Estimated by a model fitted to DFT

{"compound": "fcc Co (100)/tetragonal Sr₂TiO₄ (001) junction", "method": "ML-r2SCAN+rVV10", "remark": "this method failed a lab check: work of separation", "work of separation [J/m2]": 0.6}